Estimated by a model fitted to DFT

## Pb(001)–Sr-terminated SrVO3(001) interface
ML-estimated r²SCAN+rVV10 results
remark: this method has passed no lab check, and failed one on pairs that react
interfacial cleavage energy: 0.6 J/m²

## LiGa(111)/Tl2PtCl6(111) junction
ML-estimated r²SCAN+rVV10 results
remark: this method failed a lab check: work of separation
work of separation (WoS): 1.4 J/m²

## MgTe2(100)/NaRhO2(10-14) junction
ML-estimated r²SCAN+rVV10 results
work of separation (WoS): 0.8 J/m²

## Fm-3m La(111) on Fm-3m CsH(100)
ML-estimated r²SCAN+rVV10 results
remark: this method failed a lab check: work of separation
work of separation (WoS): 0.6 J/m²

## PdS(110)/ZnF2(110) junction
ML-estimated r²SCAN+rVV10 results
work of separation (WoS): 0.3 J/m²

## Ca(111)–YSi(111) interface
ML-estimated r²SCAN+rVV10 results
remark: this method has passed no lab check, and failed one on pairs that react
interfacial cleavage energy: 1.4 J/m²

## RbBr(100)/CaO(100) junction
ML-estimated r²SCAN+rVV10 results
work of separation (WoS): 0.3 J/m²

## R-3m Ti5Al2C3(0001) on Pnma MoGe2(001)
ML-estimated r²SCAN+rVV10 results
work of separation (WoS): 3.9 J/m²

## Li2Te(111)/Tm2O2S(0001) junction
ML-estimated r²SCAN+rVV10 results
work of separation (WoS): 0.6 J/m²

## Pd20Te7(01-12)/Ag(100) junction
ML-estimated r²SCAN+rVV10 results
work of separation (WoS): 2.1 J/m²

## Os(0001)/CrSb(0001) junction
ML-estimated r²SCAN+rVV10 results
work of separation (WoS): 3.3 J/m²

## RhSi(110)/ThN(110) junction
ML-estimated r²SCAN+rVV10 results
work of separation (WoS): 2.5 J/m²

## Cmcm ZrSi2(001) on Im-3m Mo(100)
ML-estimated r²SCAN+rVV10 results
work of separation (WoS): 4.5 J/m²

## Hf3AlN(010)/Ta4N5(100) junction
ML-estimated r²SCAN+rVV10 results
work of separation (WoS): 3.8 J/m²

## TiSb2(110)/Mo3Si(110) junction
ML-estimated r²SCAN+rVV10 results
work of separation (WoS): 3.5 J/m²

## P63/mmc C(0001) on P-3m1 SrMg2Bi2(0001)
ML-estimated r²SCAN+rVV10 results
remark: this method failed a lab check: work of separation
work of separation (WoS): 0.3 J/m²